# Predictions of a model fitted to DFT (not calculations)

Ca2NbN3 (C2/m), Nb on Ca's site by ML-r²SCAN with HSE06 band edges (remark: further charges may be stable) → transition level above valence band (+1/0) 1.61 eV
Y2C3O9 (No. 199), point defect Li_i by ML-HSE06 (remark: further charges may be stable) → transition level above valence band (+1/0) 6.14 eV
Sn3SiO8 (No. 71), point defect O_i by ML-r²SCAN with HSE06 band edges (remark: further charges may be stable) → transition level above valence band (+1/0) 0.85 eV
Y2Hf2In6Se13S3 (C2/m), S vacancy by ML-r²SCAN+rVV10 with HSE06 band edges (remark: further charges may be stable) → transition level above valence band (+1/0) 1.24 eV
GaAuO2 (No. 166), point defect V_O by ML-r²SCAN with HSE06 band edges (remark: further charges may be stable) → transition level above valence band (+1/0) 0.34 eV
CaMgSiO4 (Pbam), O vacancy by ML-DD-RSH-CAM (remark: further charges may be stable) → transition level above valence band (+1/0) 5.18 eV
Au2BaS2 (No. 141), point defect Al_Au by ML-r²SCAN with HSE06 band edges (remark: further charges may be stable) → transition level above valence band (+1/0) 1.28 eV
NbLuO4 (No. 88), point defect Ti_Nb by ML-r²SCAN with HSE06 band edges (remark: further charges may be stable) → transition level above valence band (+1/0) 0.91 eV